Machine-learning estimates, not calculations

With estimated HSE06, we obtain for a nearest-neighbor pair of a Na atom at an interstitial site and Mo replacing a Si atom in HfSiO4 (space group I41/amd) a binding energy evaluated at mid-gap of 0.17 eV.

With ML-estimated HSE06, we obtain for a complex of P replacing an O atom and substitutional Sr on the Zr sublattice in monoclinic ZrO2 a binding energy (Fermi level at mid-gap) of 1.56 eV.

With ML-estimated HSE06, we obtain for N in place of one C atom beside As at a C site in 4H-SiC (space group P63mc) a binding energy (positive if they attract) (As_C(+1) + N_C(+1) → As_C–N_C(+2)) of -0.39 eV.

With ML-HSE06, we obtain for a single Y atom replacing Sn immediately neighbouring C substituting for O in rutile SnO2 a binding energy associated with C_O(+4) + Y_Sn(-1) → C_O–Y_Sn(+3) of 2.21 eV.

With surrogate HSE06, we obtain for a Zr_O substitution beside Sr at a Hf site in HfZrO4 (space group Pc) (an ordered alloy) a complex binding energy, Sr_Hf(-2) + Zr_O(+1) → Sr_Hf–Zr_O(-1) of 1.12 eV.

With ML-estimated HSE06, we obtain for Al in place of one O atom paired with La at an Al site in alpha-Al2O3 (space group R-3c) a stabilization energy of the pair in Al_O(0) + La_Al(0) → Al_O–La_Al(0) of 1.09 eV.

With ML-HSE06, we obtain for a complex of Mg at a Ge site and a H_i interstitial in rutile GeO2 (space group P42/mnm) a binding energy in the neutral charge state of 3.94 eV.

With estimated HSE06, we obtain for the Ta_Hf-Cu_i pair in monoclinic HfO2 (space group P21/c) a fixed-charge binding energy for Ta_Hf(0) + Cu_i(+1) → Ta_Hf–Cu_i(+1) of 0.34 eV.